Rough figures, taken from calculations and perturbed at random.

The pair binding energy ((Mg_{Zn}–W_{In})³⁺ formed from Mg_{Zn}⁰ + W_{In}³⁺, energy cost of separating the pair) that approximate PBE0 assigns to substitutional W on the In site adjacent to substitutional Mg on the Zn site in InGaZnO4 (P2/m, compositionally ordered alloy) (remark: Mg_Zn–W_In(+3) may not be converged; W_In(+3) may not be converged) is about -0.27 eV.
[approximate r2SCAN] The diffusion activation energy Q for migration of the Ti_{W}–V_{W} pair in bcc W (Im-3m) is about 6.09 eV.
The E(d = 5.13 Å) − E(nearest pair) for q = +2 (lowest found) for substitutional Zn on the In site adjacent to substitutional Mo on the In site in bixbyite In2O3, according to approximate r2SCAN, is 0.54 eV.
For Be on Si's site next to F on C's site in 4H-SiC (P63mc), the pair binding energy (neutral defects, energy cost of separating the pair) expected from approximate HSE06 is 5.85 eV.
Checked the approximate HSE06 + SOC band offset VBM(In0.0625Al0.9375As) − VBM(Al0.375Ga0.625As) for the Al0.9375In0.0625As/Ga0.625Al0.375As interface, pseudomorphic on GaAs(001) and got -0.14 eV.
System: interstitial Al (Al_{i}) diffusion in zircon-type HfSiO4 (I4_1/amd, charge state +3); functional: approximate r2SCAN; upper bound on the 3D migration barrier: about 2.18 eV.
Applied to substitutional Sb on the As site at the AlAs/GaAs(001) interface (0.78×10¹⁴ cm⁻²), approximate r2SCAN gives the shift in band alignment of AlAs with respect to GaAs as about 0.0 eV.
In this work, the band offset CBM(MgGeN2) − CBM(NaH) for a MgGeN2(100)/NaH(100) heterostructure at the approximate r²SCAN+rVV10 with HSE06 band edges level is about 0.1 eV.
Our approximate r²SCAN+rVV10 with HSE06 band edges estimate of the n-SBH for monolayer α-In2Se3 (tetrahedral In down) in contact with Rh(111) (remark: this method failed a lab check: a barrier's change between two contacts, against spectra) is about 0.99 eV.
If you need the per-defect segregation energy for a Σ11(113) grain boundary in Rh with N at interstitial site 1 (2-fold supercell), approximate r²SCAN (Ansatz, on a learned potential's structure, mesh ang: 32) gives -0.23 eV.
Density functional theory with approximate r2SCAN puts the pair binding energy ((Mg_{In}–P_{In})⁻ formed from Mg_{In}⁻ + P_{In}⁰, energy cost of separating the pair) for a P-on-In antisite defect adjacent to substitutional Mg on the In site in zinc-blende InP (F-43m) at -0.10 eV.
The approximate r2SCAN result for the migration barrier within the (0 0 1) plane of interstitial Mn (Mn_{i}) diffusion in tetragonal SnO (P4/nmm, charge state +2, unpaired electrons: 5) is about 0.4 eV.
For substitutional Y on the Al site adjacent to substitutional N on the O site in α-Al2O3, the acceptor level (0/−) below E_c at the approximate HSE06 level of theory is 4.95 eV.
Q: What is the approximate HSE06 metastable acceptor level (0/−) below E_c for substitutional Ta on the Hf site adjacent to substitutional Ca on the Hf site in monoclinic HfO2 (P2_1/c)? A: 5.15 eV.
Question: For substitutional P on the N site adjacent to substitutional O on the N site in wurtzite GaN, what is the pair binding energy ((O_{N}–P_{N})⁺ formed from O_{N}⁺ + P_{N}⁰, energy cost of separating the pair) in approximate r2SCAN? Answer: about 0.2 eV.
The predicted upper bound on the 3D migration barrier for interstitial Co (Co_{i}) diffusion in wurtzite GaN (P6_3mc, charge state +1, unpaired electrons: 2), using approximate r2SCAN, is 1.72 eV.
Based on approximate HSE06 + SOC, the band offset VBM(Hg0.375Zn0.625Se) − VBM(Hg0.375Mg0.625S0.625Se0.375) for the Zn0.625Hg0.375Se/Hg0.375Mg0.625S0.625Se0.375 interface, pseudomorphic on Hg0.5625Mg0.4375S(001) is estimated at about 0.74 eV.
The approximate HSE06 pair binding energy (neutral defects, energy cost of separating the pair) for Al on Ti's site next to interstitial H in rutile TiO2 (P42/mnm) (remark: sensitive to the host's soft mode) is 2.8 eV.
